At the ML-r2SCAN+rVV10 level, ZrKTe$_{2}$ in R3m, no. 160 shows a daylight through a 10 nm film of 66 %.
At the ML-DFT-r2SCAN level, ordered Al$_{5}$Si$_{1.5}$Sn$_{4.5}$Au$_{16}$ in P-3, no. 147 shows a daylight through a 10 nm film of 21 %.